These calculated values have been blurred a little, so none is exact.

In approximate HSE06, the hole barrier from Si0.75Ge0.25 into Si associated with the interface of Si0.75Ge0.25 on Si(110) (remark: the alloy is an ordered stand-in) is 0.2 eV.
Question: For the Mo(Cl) alloy at 500 K, what is the minimum segregation energy in approximate r2SCAN? Answer: about -3.29 eV.
The approximate r2SCAN functional places the upper-bound migration barrier for 3D percolation for P_i diffusion in HfZrO4 (hafnium zirconate) (Pc, ordered ferroelectric, q = +5) (remark: r2SCAN's barrier changed by -0.33 eV from the smaller supercell to the larger, so it may not be converged in the cell's size) at 3.6 eV.
With approximate r2SCAN, the ΔE relative to the closest pair (lowest found, q = -1, d = 5.68 Å) for B on Ge's site next to Sn on Ge's site in diamond-cubic Ge (Fd-3m) is about 0.2 eV.
Applied to Sn substituting for Hf complexed with an O monovacancy in baddeleyite-type hafnium(IV) oxide, approximate HSE06 gives the (-2/-1) thermodynamic transition level above the valence band edge as about 4.95 eV.
With approximate r2SCAN, the (+3/+4) thermodynamic transition level above the valence band edge for C on O's site next to F on O's site in alpha-Al2O3 (R-3c) (remark: C_O–F_O(+4) may not be converged) is about 1.25 eV.
If approximate r2SCAN (Ansatz, unrelaxed) is used for substitutional B on Si site 1 of plane 3, with 4 Si nearest neighbors, in sample 3 of an amorphous Ti0.33Si0.67 contact to Si, the resulting E_seg relative to the bulk is about -0.50 eV.
Our approximate PBE0 estimate of the binding energy of the complex for Sc_Hf^{+1} + Y_Zr^{0} → (Sc_Hf-Y_Zr)^{+1} (isolated defects minus complex) for Sc substituting for Hf complexed with Y substituting for Zr in HfZrO4 (hafnium zirconate) (Pc, an ordered alloy) (remark: the host may rearrange around Sc_Hf–Y_Zr(+1); the host may rearrange around Sc_Hf(+1)) is about 0.85 eV.
According to approximate HSE06 with spin–orbit coupling, the ΔΦ_Bn for the Sn-doped a-Ti0.33(Si,Ge)0.67/Si0.5Ge0.5 interface (sample 2, dopant on Si site 2 in layer 1, coordination 1 Ti + 2 Ge + 2 Si) equals -0.02 eV.
The approximate r2SCAN number for the energy for As-site substitution in the seventh GaAs atomic plane with respect to the main interfacial site of substitutional Se on the As site at the AlAs/GaAs(001) interface (1.56×10¹⁴ per cm²) is 0.17 eV.
Our approximate HSE06 estimate of the binding energy of the complex for Sc_Zr^{-1} + Ti_Zr^{-1} → (Sc_Zr-Ti_Zr)^{-2} (isolated defects minus complex) for Sc substituting for Zr complexed with Ti substituting for Zr in monoclinic zirconium(IV) oxide (P2_1/c) is -0.40 eV.
For a substitutional P impurity complexed with a substitutional Sb impurity in Ge (germanium), the approximate HSE06 binding energy of the complex for neutral defects (isolated defects minus complex) is about 0.34 eV.
The approximate HSE06 data give the (+1/+2) thermodynamic transition level above the valence band edge for La substituting for Hf complexed with Ta substituting for Hf in baddeleyite-type hafnium(IV) oxide (remark: the host may rearrange around La_Hf–Ta_Hf(+2)) as about 0.23 eV.
Note on N substituting for O complexed with N substituting for O in m-hafnium(IV) oxide: ΔE relative to the closest pair (lowest found, q = -2, d = 3.84 Å) with approximate r2SCAN is about -0.2 eV.
Our approximate r2SCAN+rVV10 with HSE06 band edges estimate of the electron barrier from WTe2 into In2Se3-tet for monolayer In2Se3-tet stacked on monolayer WTe2 is about -0.12 eV.
For monolayer WSe2 on Ag(100), the unrelaxed work of adhesion expected from approximate r2SCAN+rVV10 is about 0.9 J/m².
Q: What is the approximate r2SCAN migration energy barrier E_mig (for transport at least along [0 1 1]) for C_i diffusion in CoSi2 (cobalt disilicide) (Fm-3m, fluorite-type) (remark: The final single points moved r2SCAN's barrier by -0.31 eV, so it depends on the k-points, or on which electronic state a run finds; In r2SCAN a form with the displaced host atom further from the guest, or the host further rearranged, lies up to 0.5 eV below the lowest compact form)? A: 0.62 eV.
In the approximate r2SCAN description of N_i diffusion in TaC (tantalum(IV) carbide) (Fm-3m, rock-salt), the barrier to long-range migration in three dimensions is about 0.8 eV.
